Within ML-r2SCAN with HSE06 band edges, the point defect Li$_{\mathrm{Bi}}$ in LiBiSe$_2$ (R$\bar{3}$m) (remark: further charges may be stable) is found to have a transition level above valence band (0/-1) of 0.01 eV.
Within ML-r²SCAN, MgPdW2O8 (P42/mmc) is found to have a shear modulus of 25.5 GPa.
Within ML-r²SCAN, InGaO$_3$ (R$\bar{3}$) is found to have an electronic permittivity of 4.22.
In$_x$Ga$_{1-x}$As (x = 0.5625)/Cd$_{0.9375}$Mg$_{0.0625}$S$_{0.9375}$Se$_{0.0625}$, strained to InP (001) was studied in ML-HSE06 + SOC (remark: this method failed a lab check), where its hole barrier from the first layer into the second equals 1.35 eV.
Within ML-r²SCAN, the Zr$_3$Sr/HfSiO$_4$ interface (remark: a learned potential made the glass) is found to have a unrelaxed work of separation of 2.37 J/m².
Within ML-r2SCAN with HSE06 band edges, VZn$_3$ on a c-BN(110) substrate (remark: this method failed a lab check) is found to have an electron barrier of 2.86 eV.
The neutral point defect V$_{\mathrm{Pd}}$ in PdGeRhIn$_3$ (Pmma) (under palladium-rich conditions) was studied in ML-r²SCAN, where its defect formation energy equals 1.36 eV.
Within ML-r2SCAN+rVV10, Na$_2$ScSbSe$_4$ (R$\bar{3}$m) is found to have a mean electron mass of 0.63 m_e.
Sr$_2$NF (I4$_1$/amd) was studied in ML-PBEsol+U, where its static permittivity equals 22.2.
Within ML-r²SCAN, SrGe$_4$O$_5$ (I4/m) is found to have a bulk modulus of 38.5 GPa.
P-4m2 HgCdTe2(100) [zincblende (110)] on P4mm BaTiO3(110) was studied in ML-r2SCAN+rVV10 with HSE06 band edges, where its valence offset (film less substrate) equals 2.41 eV.
Within ML-r2SCAN with HSE06's shift, a-Si$_{38}$Ge$_{25}$S$_{20}$Se$_{17}$ (remark: a learned potential made the glass; this method failed a lab check) is found to have an estimated Tauc gap of 1.26 eV.
Within ML-HSE06, the point defect V$_{\mathrm{Ag}}$ in Ag$_2$ZnGeSe$_3$S (Cm) (remark: further charges may be stable) is found to have a transition level above valence band (0/-1) of 0.06 eV.
CaMg$_2$N$_2$(10$\bar{1}$1) [P$\bar{3}$m1] grown on RbAu(110) [Pm$\bar{3}$m] was studied in ML-r2SCAN+rVV10 (remark: this method failed a lab check), where its work of separation equals 0.52 J/m².
Within ML-r2SCAN with HSE06 band edges, the point defect O$_{\mathrm{i}}$ in SbON (C2/m) (under the most favorable growth conditions for the defect) (remark: further charges may be stable) is found to have a formation energy with Fermi level in mid gap of 1.90 eV.
Within ML-r²SCAN, Ba$_7$La$_7$Sc$_2$Al$_{28}$Ni$_7$ (F$\bar{4}$3m) is found to have a plasma frequency of 1.73 eV.
Within ML-optB86b-vdW, Y2LuBi3I2Br4O6 (P-1) is found to have an estimated band gap of 2.07 eV.
LaLuO$_3$(001) [Pnma] on top of NaBr(110) [Fm$\bar{3}$m] was studied in ML-r2SCAN+rVV10 with HSE06 band edges, where its valence offset (film less substrate) equals 1.14 eV.
Within ML-r2SCAN+rVV10 with HSE06 band edges, the point defect Sb$_{\mathrm{Bi}}$ in Bi$_2$S$_2$Se (R$\bar{3}$m) (remark: further charges may be stable) is found to have a transition level above valence band (0/-1) of 1.30 eV.
Within ML-r²SCAN, the (100) surface of CrNi3 (Pm-3m) is found to have a surface energy of 2.56 J/m2.
a-SnO$_2$–Al$_2$O$_3$–In$_2$O$_3$ (62.1 mol% SnO$_2$, 24.1 mol% Al$_2$O$_3$, 13.8 mol% In$_2$O$_3$) was studied in ML-r2SCAN+rVV10 (remark: a learned potential made the glass), where its density equals 5.71 g/cm³.
Within ML-r²SCAN, Rb$_3$SnF$_7$ (P4/mbm) is found to have a mean electron mass of 0.68 m_e.
a-Si$_{0.93}$Zr$_{0.07}$O$_{1.41}$N$_{0.4}$ was studied in ML-r2SCAN+rVV10 (remark: a learned potential made the glass), where its formation energy equals -2.50 eV/atom.
Within ML-r²SCAN, the crystalline TaAlN$_2$/HfO$_2$ interface, with 2 interfacial O atoms per nm² (remark: a learned potential made the glass; this method failed a lab check) is found to have an effective work function of 4.17 eV.